# ML estimates for materials that may not exist

[ML-r²SCAN] HfSiO4 with a largely disordered Hf overlayer, interfacial oxygen 4.5 nm⁻² (remark: a learned potential made the glass; this method failed a lab check): EWF = 3.83 eV
[ML-r²SCAN] crystalline HfMoC2 on amorphous HfO2 (remark: a learned potential made the glass; this method failed a lab check): EWF = 4.15 eV
[ML-r²SCAN] HfO2 with an AuMg3 overlayer (remark: a learned potential made the glass; this method failed a lab check): EWF = 3.33 eV
[ML-r²SCAN] Pb3Ni on amorphous SiO2 (remark: a learned potential made the glass; this method failed a lab check): EWF = 3.95 eV
[ML-r²SCAN] RhZr on amorphous Al2O3 (remark: a learned potential made the glass; this method failed a lab check): EWF = 3.81 eV
[ML-r²SCAN] ZrO2 with a crystalline HfNbC2 overlayer, interfacial oxygen 2 nm⁻² (remark: a learned potential made the glass; this method failed a lab check): EWF = 4.72 eV
[ML-r²SCAN] HfSiO4 with a Ta3Pt overlayer (remark: a learned potential made the glass; this method failed a lab check): EWF = 4.20 eV
[ML-r²SCAN] crystalline NbOs on amorphous ZrO2 (remark: a learned potential made the glass; this method failed a lab check): EWF = 4.02 eV
[ML-r²SCAN] SiO2 with a MoHf overlayer (remark: a learned potential made the glass; this method failed a lab check): EWF = 3.80 eV
[ML-r²SCAN] ZrO2 with an Ir3Ca overlayer, interfacial oxygen 2 nm⁻² (remark: a learned potential made the glass; this method failed a lab check): EWF = 4.07 eV
[ML-r²SCAN] ZrO2 with a La3Cd overlayer, interfacial oxygen 7 nm⁻² (remark: a learned potential made the glass; this method failed a lab check): EWF = 3.54 eV
[ML-r²SCAN] HfSiO4 with a crystalline Hf3Ti overlayer, interfacial oxygen 7 nm⁻² (remark: a learned potential made the glass; this method failed a lab check): EWF = 3.88 eV